1. CHF3 in R3m: ML-HSE06 hybrid DFT estimated band gap E_g 9.6 eV
2. La₃YZnCdS₈ in P6₃: ML-r2SCAN meta-GGA total (electronic + ionic) dielectric constant 19